# Estimates from a network trained on simulations for possibly hypothetical materials

Rh dissolved in Al at 500 K by ML-DFT (r2SCAN) -> free energy of grain boundary segregation -0.51 eV